Machine-learning estimates, not calculations

Pd<sub>3</sub>Sn(111)/AcH<sub>2</sub>(111) interface by estimated r2SCAN+rVV10 → separation work 2.2 J/m2
Mg<sub>3</sub>Sb<sub>2</sub>(0001)/cubic ZnS(111)A interface by estimated r2SCAN+rVV10 → separation work 1 J/m2
Sr<sub>2</sub>SnS<sub>4</sub>(100)/ZnTe(110) interface by estimated r2SCAN+rVV10 → separation work 0.7 J/m2
Fm-3m Al(100) on Fddd Sc2Te3(001) by estimated r2SCAN+rVV10 (remark: this method failed a lab check: work of separation) → separation work 0.6 J/m2
Ti<sub>5</sub>Si<sub>3</sub>(10-10)/InBi(102) interface by estimated r2SCAN+rVV10 → separation work 2.2 J/m2
IrSi(101)/YSi(001) interface by estimated r2SCAN+rVV10 → separation work 2.5 J/m2
HoMg(110)/PdGe(111) interface by estimated r2SCAN+rVV10 → separation work 2.9 J/m2
ThTe(110)/AlGaN<sub>2</sub>(100) [wurtzite (11-20)] interface by estimated r2SCAN+rVV10 (remark: this method failed a lab check: work of separation) → separation work 1.8 J/m2
Os(0001)/PdAs<sub>2</sub>(111) interface by estimated r2SCAN+rVV10 → separation work 3.6 J/m2
Y<sub>2</sub>BiO<sub>2</sub>(103)/TaMoN(001) interface by estimated r2SCAN+rVV10 → separation work 1.4 J/m2
TiGa<sub>3</sub>(001)/FeSi(100) interface by estimated r2SCAN+rVV10 (remark: this method failed a lab check: work of separation) → separation work 3.7 J/m2
CoAl(110) deposited on Sr-terminated SrMoO<sub>3</sub>(001) (cubic perovskite type) by estimated r2SCAN+rVV10 (remark: this method has passed no lab check, and failed one on pairs that react) → ideal work of separation (W<sub>sep</sub>) 1.3 J/m2
TmAu(110)/AlF<sub>3</sub>(11-20) interface by estimated r2SCAN+rVV10 (remark: this method failed a lab check: work of separation) → separation work 1.3 J/m2
Ta<sub>2</sub>AlC(0001)/Ir<sub>2</sub>Si(010) interface by estimated r2SCAN+rVV10 → separation work 6.1 J/m2
NaCl(100)/MnSe(100) interface by estimated r2SCAN+rVV10 → separation work 0.7 J/m2
LiCl(100)/CdCN<sub>2</sub>(01-12) interface by estimated r2SCAN+rVV10 → separation work 0.6 J/m2
YCu<sub>5</sub>(10-10)/SrSn(111) interface by estimated r2SCAN+rVV10 → separation work 1.6 J/m2
Fd-3m Lu2Sn2O7(110) on Pca21 HfO2(110) by estimated r2SCAN+rVV10 → separation work 2.2 J/m2
CuSe<sub>2</sub>(010)/TiS<sub>2</sub>(0001) interface by estimated r2SCAN+rVV10 (remark: this method failed a lab check: work of separation) → separation work 0.3 J/m2
Sn(110)/TaNi<sub>3</sub>(001) interface by estimated r2SCAN+rVV10 → separation work 3 J/m2
PdHg(110)/RuO<sub>2</sub>(100) interface by estimated r2SCAN+rVV10 → separation work 1.3 J/m2
TiSi(001)/CaMg<sub>2</sub>Bi<sub>2</sub>(0001) interface by estimated r2SCAN+rVV10 (remark: this method failed a lab check: work of separation) → separation work 1.3 J/m2
CoGe(001)/InP(100) interface by estimated r2SCAN+rVV10 (remark: this method failed a lab check: work of separation) → separation work 2.4 J/m2
Co<sub>2</sub>B(110)/Na<sub>2</sub>Se(111) interface by estimated r2SCAN+rVV10 (remark: this method failed a lab check: work of separation) → separation work 0.9 J/m2